Surrogate-model predictions for real and hypothetical materials:

W₂C(101) (Pbcn)/HfB₁₂(111) (Fm3̄m), coincidence cell 3; ML-r2SCAN+rVV10 (remark: this method failed a lab check); work of separation per unit area: 5.16 J/m²
R-3 NiTiO3(10-11) on I-42m Cu2CdSnTe4(001); ML-r2SCAN+rVV10 (remark: this method failed a lab check); work of separation per unit area: 0.57 J/m²
Ag(110) (Fm3̄m)/CeO₂(111) (Fm3̄m); ML-r2SCAN+rVV10 (remark: this method failed a lab check); work of separation per unit area: 0.97 J/m²
GaAs(110) (F4̄3m)/ScS(100) (Fm3̄m); ML-r2SCAN+rVV10 (remark: this method failed a lab check); work of separation per unit area: 0.87 J/m²